crystal  symmetry  system  theory  remark  result
Hf2Ni on β-Ga2O3(100)  -  -  ML-DFT (r2SCAN)  -  interface energy -4.0 J/m²
monoclinic CrCu2Te3  C2/m  neutral Te vacancy, in the tellurium-rich limit  ML-r2SCAN+rVV10  -  formation energy 2.1 eV
interface of YGaO3 with YLuO3 on LaScO3(001)  -  -  an ML model of a dielectric-dependent hybrid + spin-orbit coupling  this method failed a lab check  electron barrier from the first layer into the second 1.4 eV
trigonal SrGeV2O8  P-3  (10-11) face  ML-DFT-PBEsol  -  ionization energy 7.8 eV